All values below are estimates from a machine-learned model of what the named method would give, not calculations or measurements. Some random noise has been added.

Turning to the complex formed by a Mo interstitial and O-site Te in α-quartz germanium dioxide (P3$_1$21, no. 152), the ML-predicted HSE06 binding energy of the complex (energy cost of separating the pair) for neutral defects amounts to -1.4 eV.
Method: ML-predicted HSE06; property: pairing energy (neutral pair from neutral constituents, energy released on pairing); structure: oxygen substituting for carbon neighboring a tungsten interstitial defect in zinc-blende SiC; value: 2.0 eV.
ML-predicted HSE06 | a nitrogen atom occupying a carbon lattice site paired with a tungsten atom occupying a silicon lattice site (N_{C}–W_{Si}) in zinc-blende SiC | binding energy (positive if they attract) (between neutral defects) | about 1.8 eV
With ML-predicted HSE06, the binding energy (positive if they attract) (between neutral defects) for Al on Ga's site next to Cr on Ga's site in zinc-blende GaP (F-43m) is 0.78 eV.
Based on ML-predicted HSE06, the pairing energy (energy cost of separating the pair) for neutral pair from neutral constituents for the C-Pd pair (C(Ga)–Pdᵢ) in wurtzite GaN (P6₃mc) is estimated at about 3.9 eV.
Based on ML-predicted HSE06, the binding energy (positive if they attract) (between neutral defects) for a titanium–vacancy defect pair (Ti_Ga–V_Ga) in CuAu-I ordered In0.5Ga0.5As (P-4m2, #115, an ordered alloy) is estimated at about 0.9 eV.
With exchange and correlation described by ML-predicted HSE06, the E<sub>b</sub> (> 0 is attractive) for neutral pair from neutral constituents for W substituting for Ti neighboring W substituting for Ti in rutile (titanium(IV) oxide) is -0.3 eV.
Within ML-predicted HSE06, the pairing energy (neutral defects, > 0 is attractive) for the cobalt-vacancy pair (CoLa–VO) in rhombohedral perovskite lanthanum aluminate comes to 1.6 eV.
The ML-predicted HSE06 data give the E_bind (energy released on pairing) for neutral pair from neutral constituents for the complex formed by substitutional N on the O site and Zn in an interstitial position in antiferrodistortive TiSrO₃ as 2.9 eV.
With ML-predicted HSE06, the complex binding energy (positive means attraction) for neutral pair from neutral constituents for As_P–Ta_Ga in GaP is about 0.20 eV.
